Crystal; Functional; Remark; Work of separation [J/m²]
P4/mmm TiAl(110) on Ibam SiS2(100); ML-r2SCAN+rVV10; this method failed a lab check; 1.02
film of cubic yttrium nitride (100) on orthorhombic iron diselenide (101); ML-r2SCAN+rVV10; this method failed a lab check; 0.75
film of tetragonal PaAs2(001) on fcc copper(111); ML-r2SCAN+rVV10; this method failed a lab check; 2.11
film of hexagonal copper aluminum oxide (10-10) on lorándite TlAsS2(001); ML-r2SCAN+rVV10; this method failed a lab check; 0.48
film of hexagonal nickel antimonide (10-10) on cubic barium stannate (110), fit 2; ML-r2SCAN+rVV10; this method failed a lab check; 0.90
film of orthorhombic Ag2BaSnSe4(010) on cubic gallium arsenide (100); ML-r2SCAN+rVV10; this method failed a lab check; 0.98
film of cubic lanthanum hexaboride (111) on tetragonal molybdenum dioxide (100); ML-r2SCAN+rVV10; this method failed a lab check; 1.51
Fm-3m LiF(100) on Fm-3m BaTe(100), fit 2; ML-r2SCAN+rVV10; this method failed a lab check; 0.25
P63/mmc GaS(0001) on F-43m TiCoSb(110); ML-r2SCAN+rVV10; this method failed a lab check; 0.53
film of rhombohedral RbLaS2(10-14) on tetragonal AlInAs2(100) [zincblende (110)], fit 2; ML-r2SCAN+rVV10; this method failed a lab check; 0.60
I4/m Nb4N5(001) on Pbcn AlTaO4(010); ML-r2SCAN+rVV10; this method failed a lab check; 1.72
film of tetragonal tantalum dioxide (101) on pyrochlore calcium pyroniobate (110); ML-r2SCAN+rVV10; this method failed a lab check; 1.37